Rough figures, taken from calculations and perturbed at random.

System: Al on the Ge site neighboring F on the O site (AlGe–FO) in α-quartz germanium(IV) oxide (remark: Al_Ge–F_O(-2) is lower with its parts further apart); functional: approximate DFT-HSE06; E$_{bind}$ (Al$_{Ge}^{1-}$ + F$_{O}^{1-}$ ⇌ (Al$_{Ge}$–F$_{O}$)$^{2-}$, > 0 is attractive): about -1.05 eV.
Within approximate r²SCAN+rVV10, the work of separation W$_{sep}$ for Co(0001)/BN(110) (zinc blende structure) (remark: this method failed its lab check) comes to 1.7 J/m².
Q: What is the approximate DFT-r2SCAN vacancy formation energy E$_f$ for diffusion of Au-site Pd via Au vacancies in fcc gold (Fm$\bar{3}$m, cubic)? A: 0.45 eV.
With the approximate r²SCAN (Ansatz, relaxing) functional, the segregation energy per defect for a Cu Σ3(112) grain boundary with a vacancy at the loose site works out to -1.33 eV.
We report the approximate r²SCAN+rVV10 with HSE06 band edges conduction band discontinuity ΔE$_c$ (positive if higher in GeI$_2$) for 1L-GeI$_2$/1L-SnS as -0.82 eV.
With approximate r²SCAN (Ansatz, on a learned potential's structure, mesh ang: 45), the segregation energy per defect for the H-substituted Ir Σ27(115) grain boundary (structure II, tight site) is about -0.3 eV.
In the approximate DFT-HSE06 description of Mn incorporated on Al or Ga sites at the AlAs/GaAs(001) heterojunction interface (1.56·10¹⁴ at./cm²), the energy of segregation to the interface from within AlAs is about -0.08 eV.
With approximate DFT-r2SCAN, the unrelaxed work of separation for crystalline Al3Ag on amorphous ZrO2 (remark: a learned potential made the glass) is about 1.96 J/m².
